Task: estimate the ML-r²SCAN result for HfCo2Si2 [I4/mmm].
Answer: unscreened plasma energy of free electrons 4.67 eV

Task: estimate the ML-r²SCAN result for Sc₄Ru₃Ag [P4/mmm].
Answer: unscreened plasma energy of free electrons 4.69 eV

Q: What does ML-r²SCAN give for Ra₁₅V₅Cr₄In₈ [P-3m1]?
A: The unscreened plasma energy of free electrons is 1.36 eV.

Task: estimate the ML-r²SCAN result for Cu₃Ag [Pmmm].
Answer: unscreened plasma energy of free electrons 8.85 eV

Q: What does ML-r²SCAN give for Ta₄IrSi₃ [I4/mcm]?
A: The unscreened plasma energy of free electrons is 2.55 eV.

Q: What does ML-r²SCAN give for Sc₂IrPd [P4/mmm]?
A: The unscreened plasma energy of free electrons is 5.56 eV.

Task: estimate the ML-r²SCAN result for ZrAu₂Zn₂ [Cmcm].
Answer: unscreened plasma energy of free electrons 4.26 eV

Task: estimate the ML-r²SCAN result for YMn₂GePdAu₇ [Fm-3m].
Answer: unscreened plasma energy of free electrons 4.52 eV

Task: estimate the ML-r²SCAN result for CaRuO₃ [R-3c].
Answer: unscreened plasma energy of free electrons 2.83 eV

Q: What does ML-r²SCAN give for La₅Au₂Ga₂ [Cmce]?
A: The unscreened plasma energy of free electrons is 1.98 eV.

Task: estimate the ML-r²SCAN result for Y₂C₂Te [C2/c].
Answer: unscreened plasma energy of free electrons 2.01 eV

Q: What does ML-r2SCAN+rVV10 give for Y₂AgBi [P4/mmm]?
A: The unscreened plasma energy of free electrons is 3.50 eV.

Task: estimate the ML-r²SCAN result for Cd₂PdZn₃ [R-3m].
Answer: unscreened plasma energy of free electrons 6.33 eV

Task: estimate the ML-r²SCAN result for TaRu2Au [P4/mmm].
Answer: unscreened plasma energy of free electrons 5.12 eV

Q: What does ML-r2SCAN+rVV10 give for SrCa₂Rh [Cmcm]?
A: The unscreened plasma energy of free electrons is 3.04 eV.

Q: What does ML-r²SCAN give for SrLa₂Gd₃Ge₂Ir [P6/mmm]?
A: The unscreened plasma energy of free electrons is 2.11 eV.

Task: estimate the ML-r²SCAN result for Y₅In₃Pd₄Au₂ [P4/mmm].
Answer: unscreened plasma energy of free electrons 3.67 eV

Q: What does ML-r²SCAN give for Sr₆ScGa₃Te₉Pt₄Rh₁₂ [Cmmm]?
A: The unscreened plasma energy of free electrons is 2.34 eV.

Q: What does ML-r²SCAN give for Nb₆Sc₆C [Fd-3m]?
A: The unscreened plasma energy of free electrons is 1.81 eV.

Task: estimate the ML-r²SCAN result for CrMnAs2 [Pmc21].
Answer: unscreened plasma energy of free electrons 2.90 eV

Task: estimate the ML-r²SCAN result for NbMoIrNi [Pmmm].
Answer: unscreened plasma energy of free electrons 6.30 eV

Q: What does ML-r²SCAN give for Sc6O5 [C2/m]?
A: The unscreened plasma energy of free electrons is 3.10 eV.

Q: What does ML-r²SCAN give for YW₃C₄ [Pmm2]?
A: The unscreened plasma energy of free electrons is 2.95 eV.

Q: What does ML-r²SCAN give for Hf2Pt4AgSb3 [P-4m2]?
A: The unscreened plasma energy of free electrons is 2.93 eV.

Task: estimate the ML-r²SCAN result for CaHf₃Cr₄N₈ [R-3m].
Answer: unscreened plasma energy of free electrons 2.87 eV

Task: estimate the ML-r²SCAN result for Hf₄C₂BiP [P-6m2].
Answer: unscreened plasma energy of free electrons 4.19 eV

Task: estimate the ML-r²SCAN result for Ca₈IrSr₂ [C2/m].
Answer: unscreened plasma energy of free electrons 2.53 eV

Task: estimate the ML-r²SCAN result for GdZnSn [P6₃/mmc].
Answer: unscreened plasma energy of free electrons 2.20 eV

Task: estimate the ML-r²SCAN result for AlZnCuPt₉ [P2₁2₁2].
Answer: unscreened plasma energy of free electrons 5.29 eV

Q: What does ML-r2SCAN+rVV10 give for LaZrS₂ [R-3m]?
A: The unscreened plasma energy of free electrons is 5.55 eV.

Q: What does ML-r²SCAN give for BaMg₄Al₂Cu [P6₃/mmc]?
A: The unscreened plasma energy of free electrons is 3.74 eV.

Q: What does ML-r²SCAN give for GaSi₂₃ [Pm-3n]?
A: The unscreened plasma energy of free electrons is 1.82 eV.